Estimates from a network trained on simulations for real and hypothetical materials (not first-principles results).

| compound | space group | functional | incompressibility [GPa] |
|---|---|---|---|
| PdZrRh2 | Fm-3m | ML-PBEsol | 220 |
| Sr₂ScPaO₆ | P2₁/c, monoclinic | ML-r2SCAN | 140 |
| Rb₄HgBeSn₂Te₈ | Cc, monoclinic | ML-r2SCAN+rVV10 | 18.0 |
| Ba4Be4O19 | P42mc | ML-r2SCAN | 68 |
| Hf₃ScCr₇Ru₇ | P4/mmm, tetragonal | ML-r2SCAN | 177 |
| CeMgTeO₆ | P3̄1c, trigonal | ML-r2SCAN | 145 |
| Mg₆AgGa | I4/mmm, tetragonal | ML-PBEsol | 48.0 |
| ZrTiCSe | P6₃mc, hexagonal | ML-PBEsol | 170 |
| VFe₂In | Fm3̄m, cubic | ML-r2SCAN | 117 |
| W₂Pt₄Cu | I4/mmm, tetragonal | ML-r2SCAN | 276 |
| GaHfNbN₄ | P2₁/c, monoclinic | ML-r2SCAN | 232 |
| Rb₂KPu₃O₁₂ | R3̄m, rhombohedral | ML-r2SCAN+rVV10 | 49.0 |
| Y₄Mg₃P₃Pd₂S₃ | Cmcm, orthorhombic | ML-r2SCAN | 90 |
| Mg₃NiP₄Rh₃Au | Pnma, orthorhombic | ML-r2SCAN | 143 |
| CsCu2PSe4 | P21 | ML-r2SCAN | 24.7 |
| Fe₃CoNi₃Te₄ | Amm2, orthorhombic | ML-r2SCAN | 57 |